Estimates for ideal, clean interfaces

ML-estimated r2SCAN+rVV10 run on BaTi2O5 (10-1) [C2] deposited on Y2Si2O7 (110) [C2/m] finished: work of separation = 1.41 J/m²
ML-estimated r2SCAN+rVV10 run on CuAu (101)/Ca-ended CaSnO3 (010) interface (remark: this method failed a lab check: a work of adhesion's change between two substrates) finished: work of separation = 0.93 J/m²
ML-estimated r2SCAN+rVV10 run on NiSb2 (101) [Pnnm] deposited on TaN (10-10) [P-6m2] finished: work of separation = 0.89 J/m²
ML-estimated r2SCAN+rVV10 run on CrB (010) [Cmcm] deposited on NbAs (001) [I41md] finished: work of separation = 4.66 J/m²
ML-estimated r2SCAN+rVV10 run on Pm-3m SmRh(111) on Pm-3m LaPd3(100) finished: work of separation = 3.32 J/m²
ML-estimated r2SCAN+rVV10 run on PdCu3 (100) [Pm-3m] deposited on TiC (100) [Fm-3m] finished: work of separation = 2.71 J/m²
ML-estimated r2SCAN+rVV10 run on KErTe2 (10-14) [R-3m] deposited on Ag3PSe4 (010) [Pmn21] finished: work of separation = 0.4 J/m²
ML-estimated r2SCAN+rVV10 run on Fm-3m Co2MnSi(111) on Fm-3m Na2O(111) (remark: this method failed a lab check: work of separation) finished: work of separation = 1.78 J/m²
ML-estimated r2SCAN+rVV10 run on Rh (111)/Nb2C (01−12) interface (remark: this method has passed no lab check, and failed one on pairs that react) finished: work of separation = 4.47 J/m²
ML-estimated r2SCAN+rVV10 run on C2/m TiO(20-1) on I41/amd Mo2N(101) finished: work of separation = 3.06 J/m²
ML-estimated r2SCAN+rVV10 run on CeO2 (110) [Fm-3m] deposited on Y6WO12 (01-12) [R-3] finished: work of separation = 1.94 J/m²
ML-estimated r2SCAN+rVV10 run on Tc (10-11) [P63/mmc] deposited on Al (111) [Fm-3m] finished: work of separation = 4.74 J/m²
ML-estimated r2SCAN+rVV10 run on Sb (0001)/PbO (001) interface (remark: this method failed a lab check: a work of adhesion's change between two substrates) finished: work of separation = 0.29 J/m²
ML-estimated r2SCAN+rVV10 run on Pm-3m Ni3Ge(110) on P63/mmc Cr2AlC(0001) finished: work of separation = 5.21 J/m²
ML-estimated r2SCAN+rVV10 run on Ta2C (0001) [P-3m1] deposited on TiTc (100) [Pm-3m] finished: work of separation = 5.62 J/m²
ML-estimated r2SCAN+rVV10 run on Nb3Pt (110) [Pm-3n] deposited on Na (110) [Im-3m] finished: work of separation = 1.73 J/m²